Surrogate-model predictions

argutite (GeO2), Ga atom occupying an O site next to an extra, interstitial Li atom / ML-estimated HSE06 (remark: shallow levels aren't counted) / (+4/+2) level measured from the valence band maximum: 1.47 eV
Hf0.5Zr0.5O2 in hafnia's polar orthorhombic form, with Hf and Zr in alternate (001) planes, Li_Zr-Mn_i complex / surrogate HSE06 (remark: shallow levels aren't counted) / location of ε(+1/0) above the valence band edge: 2.38 eV
baddeleyite (ZrO2), complex of a Ca atom occupying a Zr site and a Ni atom at an interstitial site / ML-predicted HSE06 (remark: shallow levels aren't counted) / (+2/+1) level measured from the valence band maximum: 0.46 eV
HfO2 (Pca21), single W atom replacing Hf and C at a site normally held by O side by side / ML-predicted HSE06 (remark: shallow levels aren't counted) / thermodynamic 0/-1 level above the valence band: 3.86 eV
anatase (TiO2), Si substituting for O in the first coordination shell of the Hf_Ti substitutional defect / ML-predicted HSE06 (remark: shallow levels aren't counted) / ε(-1/-2) above the valence band maximum: 3.27 eV
4H-SiC (P63mc), S at a site normally held by Si and the Mo-on-Si substitution on neighbouring sites / surrogate HSE06 (remark: shallow levels aren't counted) / (+1/0) level measured from the valence band maximum: 2.24 eV
2H-MoS2 (P63/mmc), Ga on Mo's site next to Se on S's site / surrogate HSE06 (remark: shallow levels aren't counted) / thermodynamic 0/-1 level above the valence band: 0.19 eV
α-quartz SiO2 (P3221), Al on Si's site next to interstitial vanadium (V, which isn't a vacancy) / ML-HSE06 (remark: shallow levels aren't counted) / ε(+/0) − Ev: 4.5 eV
diamond, N on C's site next to Si on C's site / ML-predicted HSE06 (remark: shallow levels aren't counted) / E(0/-1) − E_VBM: 4.3 eV
bixbyite In2O3, nearest-neighbour configuration of the Mn interstitial and interstitial Co / estimated HSE06 (remark: shallow levels aren't counted) / energy of the +3/+2 transition above the valence band top: 1.5 eV
β-Ga2O3, Ca_Ga-Sr_Ga pair / surrogate HSE06 (remark: shallow levels aren't counted) / -1/-2 thermodynamic level (from VBM): 1.49 eV
wurtzite AlN, P atom occupying a N site paired with substitutional Ta on the Al sublattice / estimated HSE06 (remark: shallow levels aren't counted) / energy of the 0/-1 transition above the valence band top: 5.36 eV
zinc-blende GaAs (F-43m), Hf_Ga-Te_As complex / estimated HSE06 (remark: shallow levels aren't counted) / position of the +2/0 level above the VBM: 1.21 eV
hafnon, HfSiO4, Ni on the Si site next to a F atom at an interstitial site / surrogate HSE06 (remark: shallow levels aren't counted) / (-2/-3) level measured from the valence band maximum: 3.5 eV
theta-Al2O3 (C2/m), Ca on Al's site next to interstitial N / ML-predicted HSE06 (remark: shallow levels aren't counted) / (+2/+1) level measured from the valence band maximum: 0.37 eV
diamond cubic Si, complex of In on the Si sublattice and Br at a site normally held by Si at nearest-neighbour separation / ML-HSE06 (remark: shallow levels aren't counted) / transition level above valence band (+1/0): 0.87 eV
rhombohedral LaAlO3, one Ga atom in place of a host O atom with a vacancy left by a missing La atom as its nearest neighbour / estimated HSE06 (remark: shallow levels aren't counted) / -3/-4 level relative to the VBM: 4.04 eV
zinc-blende AlAs, Te_As substitutional defect as a nearest neighbour of the Fe-on-Al substitution / ML-predicted HSE06 (remark: shallow levels aren't counted) / transition level above valence band (+1/0): 0.52 eV
wurtzite GaN, Zn atom occupying a Ga site paired with an extra, interstitial Cl atom / ML-estimated HSE06 (remark: shallow levels aren't counted) / ε(0/-1) − E_V: 2.94 eV
InGaZnO4 (P2/m), Be on In's site next to Nb on Ga's site, an ordered alloy / ML-predicted HSE06 (remark: shallow levels aren't counted) / transition level above valence band (+2/+1): 0.18 eV
cubic Y2O3 (Ia-3), Hf on Y's site next to Nb on Y's site / ML-estimated HSE06 (remark: shallow levels aren't counted) / position of the +2/+1 level above the VBM: 3.88 eV
wurtzite ZnO, Cl on the O site next to a Cr interstitial / ML-predicted HSE06 (remark: shallow levels aren't counted) / E(+2/+1) − E_VBM: 1.76 eV
c-BN, vanadium at an interstitial site next to H at an interstitial site / surrogate HSE06 hybrid DFT (remark: shallow levels aren't counted) / transition level above valence band (+4/+3): 0.42 eV